compound & symmetry & system & theory & remark & result \\
\hline
Y$_2$TiC$_2$ & C2/m, No. 12 & - & ML-r²SCAN & - & resistivity at 300 K 50 μΩ cm \\
NaBeAgPbO$_4$ & P$\bar{1}$, No. 2 & neutral O monovacancy (V$_{\mathrm{O}}$), oxygen chemical potential at its upper limit & ML-r²SCAN & - & defect formation energy 1.6 eV \\
CeGd$_3$Y$_3$ScSe$_{12}$ & P1, No. 1 & - & ML-HSE & - & electronic permittivity 6.8 \\
Ba$_{12}$La$_{12}$Si$_5$Sn$_2$Ge$_5$ & C2/c, No. 15 & - & ML-r²SCAN & - & plasma frequency 0.9 eV \\
bilayer NiSe2Br2 & - & - & ML-r²SCAN+rVV10 & this method failed a lab check & work of separation 0.26 J/m² \\
MgS(100) [Fm$\bar{3}$m] on a Si$_3$N$_4$(0001) [P6$_3$/m] substrate & - & - & ML-r²SCAN+rVV10 & this method failed a lab check & work of separation 1.8 J/m² \\
amorphous boron zirconium oxynitride (B$_{0.83}$Zr$_{0.17}$O$_{0.634}$N$_{0.634}$) & - & - & ML-r²SCAN+rVV10 & a learned potential made the glass & Young's modulus 95 GPa \\
HfNb$_2$In$_2$(103) surface & Immm, No. 71 & - & ML-r²SCAN & - & surface energy 1.6 J/m² \\
I-copper tungsten selenide & - & temperature: 300 & ML-r²SCAN+rVV10 & - & mean lattice thermal conductivity with one isotope of each element at 300 K by the Boltzmann equation in r2SCAN 5 W/(m K) \\
TlAgCu2F8 & I422 & - & ML-r²SCAN+rVV10 & - & estimated band gap 0.5 eV \\
Hf2WO6 & Pbcn & - & ML-HSE & - & estimated band gap 1.5 eV \\
amorphous Zn0.9Ga0.1O1.05 on GaN & - & - & ML-r²SCAN with hybrid band edges & a learned potential made the glass; this method failed a lab check & electron barrier -0.6 eV \\
La3SbSe6 & Cmc21 & Si on Sb's site & ML-r²SCAN+rVV10 with HSE06 band edges & further charges may be stable & transition level above valence band (0/-1) 0.8 eV \\
CsCdP$_3$O$_9$ & Pnma, No. 62 & Li atom occupying a Cd lattice site (Li$_{\mathrm{Cd}}$), defect formation energy minimized over growth conditions & ML-r²SCAN with HSE06 band edges & further charges may be stable & formation energy with Fermi level in mid gap -0.1 eV \\
LiNi15Ge6Te6 & P-31m & - & ML-r²SCAN & - & bulk modulus 50 GPa \\
B$_{13}$H$_{18}$BrFO$_2$S & P$\bar{1}$, No. 2 & - & ML-r²SCAN+rVV10 & - & estimated band gap 4.2 eV \\